Approximate values: calculated results with some random noise added.

When Si substituting for Al paired with Hf substituting for Al (Si_{Al}–Hf_{Al}) in rhombohedral LaAlO3 (R-3c) is treated with approximate r2SCAN meta-GGA, the ΔE relative to the closest pair (lowest found, q = +2, d = 5.37 Å) is 0.25 eV.
We consider Nb substituting for Hf paired with Ca substituting for Hf (Nb_{Hf}–Ca_{Hf}) in monoclinic HfO2 (P21/c), for which the approximate r2SCAN meta-GGA ΔE relative to the closest pair (lowest found, q = -1, d = 4.54 Å) is about 0.5 eV.
The approximate r2SCAN meta-GGA data give the ΔE relative to the closest pair (lowest found, q = +2, d = 3.61 Å) for Cl substituting for C paired with B substituting for Si (Cl_{C}–B_{Si}) in 4H-SiC (P63mc) as about 1.77 eV.
As for N substituting for O paired with Ga on the Zn site (N_{O}–Ga_{Zn}) in InGaZnO4 (P2/m, ordered alloy), the ΔE relative to the closest pair (lowest found, q = 0, d = 3.85 Å) with approximate r2SCAN meta-GGA comes out at 0.51 eV.
Based on approximate r2SCAN meta-GGA, the ΔE relative to the closest pair (lowest found, q = +1, d = 4.57 Å) for an O vacancy paired with Ag substituting for Zn (V_{O}–Ag_{Zn}) in wurtzite ZnO is estimated at 0.94 eV.
The entry for N substituting for O paired with Mg substituting for Hf (N_{O}–Mg_{Hf}) in HfO2 (Pca21) records the approximate r2SCAN meta-GGA ΔE relative to the closest pair (lowest found, q = -3, d = 4.42 Å) as -0.25 eV.
